Approximate values from a learned model for materials that may not exist

Sc9TiZn2N12 (P6_3/mmc), neutral vacancy on the N sublattice, N-rich conditions by ML-r2SCAN → formation enthalpy -0.3 eV
PbCoGeO4 (P42/nmc) by ML-r2SCAN+U → rigidity modulus 31 GPa
CuMnSn2Te4 (I-4), neutral vacancy on the Cu sublattice, Cu-rich conditions by ML-r2SCAN → formation enthalpy 0.3 eV
InPO4(011)/As2Se3(010) by ML-r2SCAN+rVV10 (remark: this method failed a lab check) → work of interfacial separation 0.4 J m-2
CdF2(110)/Lu2Ti2O7(110) by ML-r2SCAN+rVV10 (remark: this method failed a lab check) → work of interfacial separation 1.3 J m-2
(111) NaMoN2 surface (Pbca) by ML-r2SCAN → work function Φ 3.1 eV
LiNa23S8F8 (P1) by ML-evGW0 → predicted energy band gap 5.2 eV
amorphous La49Si43Mg8 oxide by ML-r2SCAN (remark: a learned potential made the glass) → formation energy per atom -3.4 eV per atom
GdZnAl2ON3 (P31c) by ML-TASK → predicted energy band gap 3.4 eV
Pd5Sb (Cmmm) by ML-r2SCAN → Drude plasma energy ħΩ_p 4.4 eV
interface between Ni3Ba and HfSiO4 by ML-r2SCAN (remark: a learned potential made the glass) → work of separation W_sep without relaxation 1.6 J m-2
Cmcm Pd3Te2(010) on Pm-3n Nb3Sn(111) by ML-r2SCAN+rVV10 (remark: this method failed a lab check) → work of interfacial separation 3.5 J m-2
ML ZrS3/Au(100) by ML-r2SCAN+rVV10 → ideal work of separation (unrelaxed) 0.6 J m-2
Sr5Se7 (P4/m), T/K = 300 by ML-r2SCAN+rVV10 → lattice thermal conductivity κl in the absence of isotopic disorder 1.7 W/mK
Ba6RhP2I3 (C2/m) by ML-HSE06 → predicted energy band gap 2.1 eV
Sr0.5Ca0.5SnO3/SrSn0.5Ti0.5O3 on LaAl0.25Sc0.75O3(001) by an ML model of a dielectric-dependent hybrid + spin-orbit coupling (remark: this method failed a lab check) → band offset VBM(Sr0.5Ca0.5SnO3) − VBM(SrSn0.5Ti0.5O3) -0.4 eV
Sr3Sc4Ga2Si5 (C2/m) by ML-r2SCAN → B0 62 GPa
VCoSi on top of Si(110) by ML-r2SCAN with HSE06 band edges (remark: this method failed a lab check) → Schottky barrier height for electrons 0.5 eV
Mn (Fm-3m), Al at infinite dilution by ML-r2SCAN → enthalpy of solution from the pure element -0.8 eV
Ta2Nb2Pd2Pt3 (Cmmm) by ML-r2SCAN → rigidity modulus 104 GPa
amorphous Al76In24 oxide by ML-r2SCAN (remark: a learned potential made the glass) → static dielectric constant 10
β-AlGaO3/β-AlIn0.25Ga0.75O3 heterojunction, pseudomorphic on β-AlIn0.5Ga0.5O3(010) by an ML model of a dielectric-dependent hybrid + spin-orbit coupling (remark: this method failed a lab check) → band offset CBM(β-AlIn0.25Ga0.75O3) − CBM(β-AlGaO3) -0.4 eV
Sr7In3Co3Si7Ir (Pmma) by ML-r2SCAN+rVV10 → B0 53 GPa
amorphous (SiO2)0.49(MgO)0.32(SrO)0.19 by ML-r2SCAN (remark: a learned potential made the glass) → predicted electronic band gap taking tail states into account 4.3 eV